Estimates for ideal, clean interfaces

crystal  method  remark  interfacial work of separation [J m-2]
MgS(100) covered by V6C5(0001)  estimated r2SCAN+rVV10  this method failed a lab check: work of separation  0.89
KNO3(11-20) covered by CaAg(010)  estimated r2SCAN+rVV10  this method failed a lab check: work of separation  1.05
CaGa4O7(100) covered by MnPt(110)  estimated r2SCAN+rVV10  this method failed a lab check: work of separation  1.95
AlB2-type YSi2(11-20) covered by W5Si3(100)  estimated r2SCAN+rVV10  -  2.24